These calculated values have been blurred a little, so none is exact.

The short answer is that the approximate r2SCAN meta-GGA E_a for diffusion for vanadium migration by the vacancy mechanism in Al (Fm-3m, fcc, on Al's site, paired with a vacancy of Al) is about 2.6 eV.
For a system consisting of substitutional S on Si site 3 (3 Ti and 3 Si neighbors) in layer 2 of the a-Ti0.50Si0.50/Si interface (sample 11), the approximate r2SCAN (Ansatz, on VASP's structure, k points: 4) change in n-type Schottky barrier height is about 0.0 eV.
In the case of the Pm-3m Ti3InN(100)/C2/m Ni3Sn4(001) interface, the work of separation from approximate r2SCAN+rVV10 is 3.4 J m⁻².
At the approximate r2SCAN+rVV10 with HSE06 band edges level, the hole barrier from AlInAs2 into NiFe2O4 for a P-4m2 AlInAs2(112) [zincblende (110)]/Imma NiFe2O4(100) [spinel (110)] stack is 1.0 eV.
For the Ca_Hf–H_i center in m-hafnium dioxide, we find the approximate HSE06 hybrid DFT metastable (0/−1) defect level below the bottom of the conduction band to be 5.09 eV.
The approximate r2SCAN+rVV10 with HSE06 band edges prediction for the electron barrier from GdScO3 into BiTaO4 of a Pnna BiTaO4(010)/Pnma GdScO3(110) stack (remark: 4f levels left out) is -1.3 eV.
This section concerns the Si0.5625Ge0.4375–Si0.15625Ge0.84375 heterointerface, (001) orientation, at the in-plane lattice constant of Ge, whose electron barrier from Si0.5625Ge0.4375 into Si0.15625Ge0.84375 in approximate HSE06 with spin–orbit coupling is 0.39 eV.
The value we adopt for the approximate r2SCAN meta-GGA strongest segregation energy of the Ni host with Cl solute at T = 750 K is -1.58 eV.
The entry for Mg substituting for Al, Ga or In at the In0.5Al0.5As/In0.5Ga0.5As(001) interface (1.44×10¹⁴ cm⁻²) records the approximate r2SCAN meta-GGA energy change on moving the impurity from the main interface site to the In site in the bulk of In0.5Al0.5As as 0.21 eV.
The hole barrier from Al2O3 into PdSe2 for a C2/m Al2O3(100)/Pbca PdSe2(001) stack, according to approximate r2SCAN+rVV10 with HSE06 band edges, is about -2.68 eV.
The E_seg (from bulk Ge) obtained with approximate HSE06 hybrid DFT for GaAs on Ge(001) with S incorporated on Ge sites at the interface (1.55×10¹⁴ cm⁻²) is about -0.7 eV.
Within the approximate r2SCAN meta-GGA approximation, the electron barrier from GaN into AlN for the junction between the AlN layer and the underlying (0001)-oriented GaN takes the value 1.50 eV.
We consider the YB12/Si(110) contact (remark: this method failed its lab check), for which the approximate r2SCAN with HSE06 band edges Schottky barrier height for electrons is 0.44 eV.
